These calculated values have been blurred a little, so none is exact

HfO2 (Pca21), Pd migration by the interstitial mechanism, polar orthorhombic, charge +2 by approximate r2SCAN meta-GGA → energy barrier for migration along [0 0 1] 2.05 eV